Machine-learning estimates, not calculations

With ML-r2SCAN+rVV10, we obtain for fcc Ni(111) on rhombohedral KSmS<sub>2</sub>(10-14) (remark: this method failed a lab check: work of separation) a work of separation of 1.45 J/m². Calculations on orthorhombic CoB(110) on tetragonal BiOCl(001) with ML-r2SCAN+rVV10 (remark: this method failed a lab check: work of separation) yield a work of separation of 0.67 J/m². Calculations on cubic CoAl(110) on tetragonal CuGaSe<sub>2</sub>(110) with ML-r2SCAN+rVV10 (remark: this method failed a lab check: work of separation) yield a work of separation of 1.65 J/m². Calculations on bcc Cs(110) on ferroelectric orthorhombic ZrO<sub>2</sub>(100) with ML-r2SCAN+rVV10 (remark: this method failed a lab check: work of separation) yield a work of separation of 0.69 J/m².